ML estimates for materials that may not exist (not calculations):

Be3ZnSe4 in P-43m, Co on Zn's site by ML-r2SCAN+rVV10 with HSE06 band edges (remark: further charges may be stable) -> charge-state transition level (0/-) referenced to the VBM 2.53 eV
indium monosulfide (InS) in P6$_{3}$/mmc, hexagonal, V$_{In}$ by ML-DFT-HSE06 (remark: further charges may be stable) -> charge-state transition level (0/-) referenced to the VBM 0.34 eV
C8H8N4O2S in Cc, Sb on O's site by ML-r2SCAN with HSE06 band edges (remark: further charges may be stable) -> charge-state transition level (0/-) referenced to the VBM 2.59 eV
cesium rubidium potassium iodide Cs$_{2}$RbKI$_{4}$ in P2/m, monoclinic, V$_{I}$ by ML-DFT-HSE06 (remark: further charges may be stable) -> charge-state transition level (0/-) referenced to the VBM 4.59 eV
orthorhombic Ag3SbSe4 in Pmn21, #31, Eu at the Sb position by ML-DFT-HSE06 (remark: further charges may be stable) -> charge-state transition level (0/-) referenced to the VBM 0.23 eV
BiIn2GaS6 in P21/m, Mg on Bi's site by ML-r2SCAN+rVV10 with HSE06 band edges (remark: further charges may be stable) -> charge-state transition level (0/-) referenced to the VBM 0.53 eV
CdAlAsTe in R3m, rhombohedral, V$_{As}$ by ML-DD-RSH-CAM (remark: further charges may be stable) -> charge-state transition level (0/-) referenced to the VBM 1.04 eV
arsenopyrite-type rhodium diantimonide, Sn$_{Sb}$ by ML-DFT-HSE06 (remark: further charges may be stable) -> charge-state transition level (0/-) referenced to the VBM 0.00 eV
sodium titanium phosphide Na$_{2}$TiP$_{2}$ in Ibam, orthorhombic, Se$_{P}$ by ML-r2SCAN with HSE06 band edges (remark: further charges may be stable) -> charge-state transition level (0/-) referenced to the VBM 1.31 eV
KBaYSi$_{2}$O$_{7}$ in P2$_{1}$/c, monoclinic, Ag$_{Y}$ by ML-r2SCAN with HSE06 band edges (remark: further charges may be stable) -> charge-state transition level (0/-) referenced to the VBM 2.12 eV
CuSiS$_{2}$ in I$\bar{4}$2d, tetragonal, S$_{Si}$ by ML-r2SCAN with HSE06 band edges (remark: further charges may be stable) -> charge-state transition level (0/-) referenced to the VBM 1.04 eV
barium magnesium arsenide Ba$_{2}$MgAs$_{2}$ in Cmc2$_{1}$, orthorhombic, Sr$_{Mg}$ by ML-DFT-HSE06 (remark: further charges may be stable) -> charge-state transition level (0/-) referenced to the VBM 1.76 eV
Cu$_{2}$HgGeS$_{4}$ in Pmn2$_{1}$, orthorhombic, V$_{Cu}$ by ML-DD-RSH-CAM (remark: further charges may be stable) -> charge-state transition level (0/-) referenced to the VBM 0.07 eV
RbNa$_{2}$BS$_{3}$ in Pmmn, orthorhombic, B$_{S}$ by ML-DFT-HSE06 (remark: further charges may be stable) -> charge-state transition level (0/-) referenced to the VBM 2.71 eV
Cu2ZnSiTeS3 in Cm, As on Te's site by ML-DFT-HSE06 (remark: further charges may be stable) -> charge-state transition level (0/-) referenced to the VBM 0.45 eV
germanium disulfide (GeS$_{2}$) in P2$_{1}$/c, monoclinic, N$_{S}$ by ML-r2SCAN+rVV10 with HSE06 band edges (remark: further charges may be stable) -> charge-state transition level (0/-) referenced to the VBM 1.37 eV
K$_{2}$Mg(NH$_{2}$)$_{4}$ in P2$_{1}$/c, monoclinic, Li$_{H}$ by ML-r2SCAN with HSE06 band edges (remark: further charges may be stable) -> charge-state transition level (0/-) referenced to the VBM 3.55 eV
Cu$_{2}$HgSiTe$_{4}$ in Pmn2$_{1}$, orthorhombic, V$_{Te}$ by ML-DD-RSH-CAM (remark: further charges may be stable) -> charge-state transition level (0/-) referenced to the VBM 0.79 eV
CrSi$_{23}$O$_{48}$ in P1, triclinic, V$_{O}$ by ML-DFT-HSE06 (remark: further charges may be stable) -> charge-state transition level (0/-) referenced to the VBM 4.27 eV
dysprosium lutetium copper oxide DyLuCu$_{2}$O$_{4}$ in R$\bar{3}$m, rhombohedral, Lu$_{Cu}$ by ML-DD-RSH-CAM (remark: further charges may be stable; 4f levels left out) -> charge-state transition level (0/-) referenced to the VBM 3.98 eV
orthorhombic Ba3ThF10 in Cmcm, #63, Y at the Th position by ML-r2SCAN with HSE06 band edges (remark: further charges may be stable) -> charge-state transition level (0/-) referenced to the VBM 2.55 eV
α-cuprous aluminum tetrachloride, Mn$_{i}$ by ML-r2SCAN with HSE06 band edges (remark: further charges may be stable) -> charge-state transition level (0/-) referenced to the VBM 3.62 eV
gallium indium nitride Ga$_{3}$InN$_{4}$ in Cm, monoclinic, V$_{In}$ by ML-DFT-HSE06 (remark: further charges may be stable) -> charge-state transition level (0/-) referenced to the VBM 1.37 eV
CuInGeSe$_{4}$ in I$\bar{4}$, tetragonal, Pd$_{Ge}$ by ML-r2SCAN+rVV10 with HSE06 band edges (remark: further charges may be stable) -> charge-state transition level (0/-) referenced to the VBM 0.89 eV
CaSi(BO$_{3}$)$_{2}$ in R$\bar{3}$, rhombohedral, Co$_{Si}$ by ML-r2SCAN with HSE06 band edges (remark: further charges may be stable) -> charge-state transition level (0/-) referenced to the VBM 2.58 eV
Ga$_{8}$As$_{7}$P in F$\bar{4}$3m, cubic, Mn$_{Ga}$ by ML-r2SCAN with HSE06 band edges (remark: further charges may be stable) -> charge-state transition level (0/-) referenced to the VBM 0.23 eV
arsenic triselenide (As$_{2}$Se$_{3}$) in C2/m, monoclinic, Ge$_{As}$ by ML-DD-RSH-CAM (remark: further charges may be stable) -> charge-state transition level (0/-) referenced to the VBM 0.51 eV
Rb3GePSe7 in P-1, N on Se's site by ML-DFT-HSE06 (remark: further charges may be stable) -> charge-state transition level (0/-) referenced to the VBM 0.96 eV
BGO (bismuth germanate), Mg$_{Bi}$ by ML-r2SCAN with HSE06 band edges (remark: further charges may be stable) -> charge-state transition level (0/-) referenced to the VBM 1.04 eV
CaAg$_{2}$GeSe$_{4}$ in I222, orthorhombic, V$_{Ag}$ by ML-DD-RSH-CAM (remark: further charges may be stable) -> charge-state transition level (0/-) referenced to the VBM 0.01 eV
Al$_{2}$AsP in R3m, rhombohedral, As$_{i}$ by ML-DFT-HSE06 (remark: further charges may be stable) -> charge-state transition level (0/-) referenced to the VBM 1.32 eV
aluminum telluride (Al$_{2}$Te$_{3}$) in P6$_{1}$, hexagonal, Al$_{Te}$ by ML-r2SCAN with HSE06 band edges (remark: further charges may be stable) -> charge-state transition level (0/-) referenced to the VBM 1.37 eV